Surrogate-model predictions

formula  functional  remark  work of separation [J/m2]
CoSn(10$\bar{1}$0)/SrSn(111) interface  estimated r²SCAN+rVV10  -  1.64
interface between Sr(111) and CaF$_{2}$(111)  estimated r²SCAN+rVV10  this method failed a lab check: a work of adhesion's change between two substrates  0.34
interface between Ba(110) and Sr-terminated SrZrO$_{3}$(101)  estimated r²SCAN+rVV10  this method failed a lab check: a work of adhesion's change between two substrates  0.8
P63/mmc PtSb(10-11) on I-42d CuGaSe2(110)  estimated r²SCAN+rVV10  this method failed a lab check: work of separation  1.1